amorphous 56.4HfO₂·28.2Al₂O₃·15.4TiO₂
functional: ML-r2SCAN with HSE06's shift
remark: a learned potential made the glass; this method failed a lab check
estimated E_Tauc: 4.31 eV

amorphous 85.7HfO₂·12.2MgO·2Y₂O₃
functional: ML-r2SCAN with HSE06's shift
remark: a learned potential made the glass; this method failed a lab check
estimated E_Tauc: 5.52 eV

amorphous Ti61Sc20Nb19 oxide
functional: ML-r2SCAN with HSE06's shift
remark: a learned potential made the glass; this method failed a lab check
estimated E_Tauc: 4.13 eV

amorphous Ti20Te61S19
functional: ML-r2SCAN with HSE06's shift
remark: a learned potential made the glass; this method failed a lab check
estimated E_Tauc: 0.84 eV